Estimated by a model fitted to DFT

ML-HSE06 gives Al substituting for Ga with a single Zr atom replacing Ga as its nearest neighbour in α-GaN an energy lowering upon pairing, Al_Ga(0) + Zr_Ga(+1) → Al_Ga–Zr_Ga(+1) of 0.01 eV.

ML-estimated r2SCAN predicts that the +3 state of Ti on interstitial sites in hafnon, HfSiO4 has a hopping barrier for long-range diffusion of 0.62 eV.

estimated HSE06 predicts that a P atom occupying a Zn site paired with an extra, interstitial Fe atom in zinc-blende ZnSe (remark: shallow levels aren't counted) has a +1/0 thermodynamic level (from VBM) of 1.48 eV.

ML-HSE06 predicts that substitutional F on the O site paired with C on the O sublattice at nearest-neighbour distance in rutile TiO2 has a binding energy associated with C_O(+6) + F_O(+1) → C_O–F_O(+7) of -0.19 eV.

estimated HSE06 gives the first-neighbour pair formed by a single Mg vacancy and As on the Mg sublattice in MgO [Fm-3m] a binding energy (positive if they attract) (As_Mg(+3) + v_Mg(-2) → As_Mg–v_Mg(+1)) of 2.89 eV.

ML-HSE06 gives a complex of strontium substituting for aluminum and a Cu_i interstitial in α-Al2O3 a binding energy at E_F = the conduction band's bottom of 0.32 eV.

surrogate HSE06 gives Li at a Hf site next to S at an O site in monoclinic HfO2 (remark: shallow levels aren't counted) a (-1/-3) level measured from the valence band maximum of 3.04 eV.

ML-predicted DFT-HSE06 gives a complex of substitutional Cl on the O site and a vanadium interstitial in zincite (ZnO) a binding energy (positive if they attract) (between neutral defects) of -0.67 eV.

ML-predicted r2SCAN predicts that Zr atom at an interstitial site in the 0 charge state in Si [Fd-3m] (diamond-cubic) has an activation energy for migration of 2.16 eV.

estimated HSE06 gives a Co_i interstitial beside K in place of one Cu atom in cuprite (Cu2O) a binding energy (positive if they attract) (K_Cu(0) + Co_i(+2) → K_Cu–Co_i(+2)) of 0.15 eV.

ML-predicted HSE06 gives the Be_i-Co_i pair in 4H-SiC [P63mc] (remark: shallow levels aren't counted) a E(+3/+1) − E_VBM of 1.21 eV.

estimated HSE06 gives the N_Ge-F_i complex in diamond-cubic Ge a binding energy (positive if they attract) (N_Ge(-1) + F_i(-1) → N_Ge–F_i(-2)) of 0.31 eV.

ML-estimated HSE06 gives a complex of substitutional germanium on the aluminum sublattice and a K_Al substitution in wurtzite AlN [P63mc] (remark: shallow levels aren't counted) a transition level above valence band (-1/-3) of 5.52 eV.

ML-estimated HSE06 predicts that the Hf-on-Ti substitution as a nearest neighbour of a single Mn atom replacing Sr in tetragonal SrTiO3 [I4/mcm] (remark: shallow levels aren't counted) has a thermodynamic +3/+2 level above the valence band of 0.35 eV.

surrogate HSE06 gives the B_Si-Ca_Si complex in β-Si3N4 an energy released by the reaction B_Si(-1) + Ca_Si(-1) → B_Si–Ca_Si(-2) of 0.4 eV.

ML-estimated HSE06 predicts that the 1NN complex of the Al-on-Hf substitution with the V_Hf defect in HfZrO4 [Pc] (an ordered alloy) has a charge-conserving binding energy for Al_Hf(-1) + v_Hf(-2) → Al_Hf–v_Hf(-3) of 0.65 eV.

ML-predicted HSE06 predicts that the V_O defect and Sn at a site normally held by Si on neighbouring sites in α-quartz SiO2 [P3221] has a binding energy for E_F pinned at the conduction band's bottom of 2.14 eV.

surrogate HSE06 predicts that the Mo_Ca-Se_F pair in CaF2 [Fm-3m] (remark: shallow levels aren't counted) has a location of ε(+4/+3) above the valence band edge of 1.38 eV.

ML-HSE06 predicts that the In_La-Be_i complex in hexagonal La2O3 has an equilibrium binding energy at the conduction band's bottom of 0.5 eV.

estimated HSE06 predicts that interstitial H next to interstitial Mn in zinc-blende InP (remark: shallow levels aren't counted) has a +2/+1 ionization level above the VBM of 0.4 eV.

ML-hybrid DFT (HSE06) predicts that a pair made of a Sb-on-Si substitution and vanadium at an interstitial site in zinc-blende Si0.5Ge0.5 (modeled as an ordered alloy) (remark: shallow levels aren't counted) has an ε(+1/0) − Ev of 0.88 eV.

surrogate HSE06 predicts that Fe on W's site next to Te on S's site in 2H-WS2 [P63/mmc] has a binding energy (positive if they attract) (between neutral defects) of 0.07 eV.

surrogate DFT-HSE06 predicts that C on N's site next to interstitial vanadium (V, which isn't a vacancy) in h-BN [P63/mmc] has a pairing energy for Fermi level in the middle of the gap (positive means attraction) of 2.95 eV.

ML-HSE06 predicts that a single As vacancy as a nearest neighbour of the P-on-Ga substitution in zinc-blende GaAs (remark: shallow levels aren't counted) has a 0/-1 thermodynamic level below the CBM of 0.4 eV.

surrogate HSE06 predicts that Lu replacing a Zn atom paired with P substituting for O in InGaZnO4 [P2/m] (an ordered alloy) (remark: shallow levels aren't counted) has a +4/+2 ionization level above the VBM of 1 eV.

estimated HSE06 predicts that a zinc atom occupying a tin site beside germanium replacing a tin atom in rutile SnO2 has a complex binding energy for total charge +2 of 0.14 eV.

ML-estimated HSE06 gives Mg substituting for Ge and the Sn-on-Ge substitution on neighbouring sites in alpha-quartz GeO2 (remark: shallow levels aren't counted) a +1/0 charge-state transition energy above the VBM of 0.91 eV.

ML-predicted HSE06 predicts that interstitial Zr with charge +1 in GaSb (zinc-blende) has an activation energy for migration of 1.79 eV.

estimated HSE06 gives Mo hopping via vacancies in ZrO2 [P21/c] (monoclinic, on Zr's site, paired with a vacancy of Zr, charge -2) a migration barrier of 3.22 eV.

ML-HSE06 predicts that a complex of a Cu_i interstitial and a Ni atom at an interstitial site in cubic diamond (C) (remark: shallow levels aren't counted) has a E(+2/+1) − E_VBM of 0.66 eV.

ML-predicted HSE06 predicts that substitutional N on the P site and substitutional La on the Ga site side by side in zinc-blende GaP has a binding energy associated with La_Ga(0) + N_P(0) → La_Ga–N_P(0) of 0.68 eV.

estimated HSE06 predicts that a complex of sulfur substituting for oxygen and interstitial copper in wurtzite BeO (remark: shallow levels aren't counted) has a +2/+1 level, VBM-referenced of 2.93 eV.